Surrogate-model predictions for known or invented materials

Ca₄ZnGaCo₂ [R3m] was studied in ML-r2SCAN+rVV10, where its sunlight absorbed by an opaque piece equals 40 %.